ML estimates for known or invented materials.

crystal, functional, remark, n-type SBH [eV]
CaAg(001)/AlSb(110), ML-r2SCAN+rVV10 with HSE06 band edges, this method failed a lab check, 0.89
Al(110)/BaSb2O6(10-11), ML-r2SCAN+rVV10 with HSE06 band edges, this method failed a lab check, 0.31
Au(111)/GaAs(100), ML-r2SCAN+rVV10 with HSE06 band edges, this method failed a lab check, 0.94
NbAs(101)/Al5C3N(0001), ML-r2SCAN+rVV10 with HSE06 band edges, this method failed a lab check, 0.83
PtSn(10-10)/Ca4Bi2O(001), ML-r2SCAN+rVV10 with HSE06 band edges, this method failed a lab check, 0.91
LaMg(100)/MnSe(100), ML-r2SCAN+rVV10 with HSE06 band edges, this method failed a lab check, 0.86
Cu3Ge(100)/TiO2(101) (I41/amd), ML-r2SCAN+rVV10 with HSE06 band edges, this method failed a lab check, 0.17
NiSb(0001)/MgB7(001), ML-r2SCAN+rVV10 with HSE06 band edges, this method failed a lab check, 1.02
Ti6O(0001)/RuSi(100), ML-r2SCAN+rVV10 with HSE06 band edges, this method failed a lab check, 0.42
Ru2Si(001)/YSF(0001), ML-r2SCAN+rVV10 with HSE06 band edges, this method failed a lab check, 1.22
Pm-3m TmMg(111) on F-43m ZnTe(110), ML-r2SCAN+rVV10 with HSE06 band edges, this method failed a lab check; 4f levels left out, 0.91
Pd(100)/SmSF(001), ML-r2SCAN+rVV10 with HSE06 band edges, this method failed a lab check; 4f levels left out, 0.01